Machine-learning estimates, not calculations

{"formula": "Pm-3m BaSnO3(110) on Pbcm CaNb2O4(100)", "xc": "ML-predicted r2SCAN+rVV10", "work of interfacial separation [J/m²]": 1.9}
{"formula": "Ni₃B(010) [Pnma] on VH₂(110) [Fm-3m]", "xc": "ML-predicted r2SCAN+rVV10", "work of interfacial separation [J/m²]": 4.5}
{"formula": "R-3m TlBiS2(0001) on P-62m CaAgAs(10-10)", "xc": "ML-predicted r2SCAN+rVV10", "work of interfacial separation [J/m²]": 1.1}
{"formula": "SiGe(110) [F-43m] on KNbO₃(010) [Amm2]", "xc": "ML-predicted r2SCAN+rVV10", "work of interfacial separation [J/m²]": 1.5}
{"formula": "VRh₃(111) [Pm-3m] on Ti₂GaN(0001) [P6₃/mmc]", "xc": "ML-predicted r2SCAN+rVV10", "work of interfacial separation [J/m²]": 5.5}
{"formula": "SbI₃(01-12) [R-3] on Al₂O₃(01-12) [R-3c]", "xc": "ML-predicted r2SCAN+rVV10", "work of interfacial separation [J/m²]": 0.4}
{"formula": "CdF₂(111) [Fm-3m] on ThO₂(111) [Fm-3m]", "xc": "ML-predicted r2SCAN+rVV10", "work of interfacial separation [J/m²]": 1.9}
{"formula": "CuCrO₂(1-102) [R-3m] on As₂O₅(100) [P2₁2₁2₁]", "xc": "ML-predicted r2SCAN+rVV10", "work of interfacial separation [J/m²]": 1.5}
{"formula": "CuCl(100) [F-43m] on ZnAl₂Se₄(001) [I-4]", "xc": "ML-predicted r2SCAN+rVV10", "work of interfacial separation [J/m²]": 1.2}
{"formula": "R3m CsGeI3(11-20) on P4/nmm PrOCl(001)", "xc": "ML-predicted r2SCAN+rVV10", "work of interfacial separation [J/m²]": 0.2}
{"formula": "CoSi₂(111) [Fm-3m] on GaAsO₄(0001) [P3₁21]", "xc": "ML-predicted r2SCAN+rVV10", "remark": "this method failed a lab check: work of separation", "work of interfacial separation [J/m²]": 1.2}